According to ML-r2SCAN meta-GGA, Ba6CuAg (P-31c) has an ωp of 1.4 eV.
At the ML-RPBE level, a (10-1) slab of Li2CoAlO4 (P-1) shows a CO adsorption energy (RPBE) of -0.9 eV.
According to ML-HSE06 hybrid DFT, Cs3TlNd4Te8 (R-3m) (remark: 4f levels left out) has an estimated band gap of 1.6 eV.
At the ML-r2SCAN meta-GGA level, a film of PtW on a-SiO2 (remark: a learned potential made the glass) shows an unrelaxed W_sep of 0.7 J/m².
According to ML-r2SCAN+rVV10, SrCS2 (P2_1/c) has a mh of 1.3 m0.
At the ML-r2SCAN meta-GGA level, a film of Sc3V on a-ZrO2 (remark: a learned potential made the glass) shows an unrelaxed W_sep of 4.9 J/m².
According to ML-r2SCAN meta-GGA, KNaAu2Se2S2 (P-1) has an electron band mass of 0.6 m0.
At the ML-r2SCAN meta-GGA level, Sc4Ga2Al5 (P2/m) shows an ωp of 3.8 eV.